Properties predicted by machine learning for materials that may not exist (not calculations)

cubic BaF2(110)/monoclinic Zn2V2O7(110) interface by ML-r²SCAN+rVV10 with HSE06 band edges => valence band offset (BaF2 relative to Zn2V2O7) -1.8 eV
SrBi4O7 (space group Pmn21) by ML-r²SCAN0 => static k value 20
Sc4Mg3Si2 (001) (space group P2/m) by ML-r2SCAN => surface energy per unit area 0.9 J m⁻²
La(111)–Ta3N5(011) (pseudobrookite type) interface by ML-r²SCAN+rVV10 (remark: this method failed a lab check) => work of interfacial separation per unit area 2.4 J m⁻²
CsRbCuAs (space group P21/m) by ML-r²SCAN+rVV10 => electron band mass 0.4 mₑ
TbSrB5O10 (space group C2/c) by ML-r²SCAN, quasi-harmonic to first order => average linear CTE at 300 K (r2SCAN) 7 ppm/K
Zr2Fe3Pd15 (113) (space group P4/mmm) by ML-r2SCAN => surface energy per unit area 1.8 J m⁻²
YScNi2Bi2 (space group Pm) by ML-r2SCAN => electron band mass 0.8 mₑ
Os(10-10)/ML PtTe2 by ML-r²SCAN+rVV10 with HSE06 band edges (remark: this method failed a lab check) => n-type Schottky barrier 1.1 eV
tetragonal Cu2HgSiTe4(110) covered by orthorhombic Ba2ZnSb2(011) by ML-r²SCAN+rVV10 (remark: this method failed a lab check) => interface separation energy 0.8 J m⁻²
amorphous Y0.52Al0.25Si0.23O1.61 by ML-r²SCAN+rVV10 (remark: a learned potential made the glass) => energy of formation from the elements -3.5 eV per atom
interface between Zr and 3C-SiC(110) by ML-r2SCAN => interfacial energy per unit area (γ_int) 0.5 J m⁻²